Surrogate-model predictions

wurtzite zinc(II) oxide, Cl_{O}-Si_{Zn} associate by ML-estimated HSE06 -> pairing energy for Fermi energy at the valence band edge (positive = bound) -1.72 eV
corundum (aluminium oxide), defect pair of an iron atom occupying an aluminum lattice site and vanadium in an interstitial position by surrogate HSE06 -> pairing energy for Fermi energy at the valence band edge (positive = bound) -1.51 eV
hexagonal lanthanum(III) oxide (P-3m1), C_{La}-K_{i} associate by ML-predicted HSE06 -> pairing energy for (C_{La}–K_{i})′′′ from C_{La}′′′′ + K_{i}^• (positive = bound) 1.57 eV
cubic aluminum arsenide, S_{As}-S_{As} associate by ML-HSE06 -> pairing energy for (S_{As}–S_{As})^× from S_{As}^• + S_{As}^• + 2 e⁻ (positive = bound) 0.13 eV
cubic Y2O3 (Ia-3), Li on Y's site next to Sc on Y's site by ML-predicted HSE06 -> pairing energy for (Li_{Y}–Sc_{Y})′ from Li_{Y}′ + Sc_{Y}^× (positive = bound) 0.26 eV
zincblende gallium(III) arsenide (F-43m), Hf_{Ga}-Si_{Ga} associate by ML-estimated HSE06 -> pairing energy for neutral pair from neutral constituents (positive = bound) -0.22 eV
zincblende gallium(III) phosphide, Cu_{Ga}-K_{Ga} associate by surrogate HSE06 -> pairing energy for (Cu_{Ga}–K_{Ga})′′′′ from Cu_{Ga}′′ + K_{Ga}′′ (positive = bound) -1.09 eV
rhombohedral LaAlO3 (R-3c), C on La's site next to Re on La's site by ML-HSE06 -> pairing energy for (C_{La}–Re_{La})^•• from C_{La}^• + Re_{La}^• (positive = bound) 0.88 eV
beta-silicon nitride, S_{N}-Li_{i} associate by ML-predicted HSE06 -> pairing energy for neutral pair from neutral constituents (positive = bound) 2.32 eV
α-quartz SiO2 (P3221), Mg on Si's site next to O on Si's site by surrogate HSE06 -> pairing energy for (Mg_{Si}–O_{Si})^•• from Mg_{Si}^• + O_{Si}^• (positive = bound) 1.77 eV
baddeleyite (zirconium oxide), Be_{Zr}-I_{O} associate by ML-estimated HSE06 -> pairing energy for Fermi energy at the conduction band edge (positive = bound) 1.53 eV
4H-silicon carbide, Ge_{Si}-Na_{i} associate by surrogate HSE06 -> pairing energy for Fermi energy at the valence band edge (positive = bound) 0.09 eV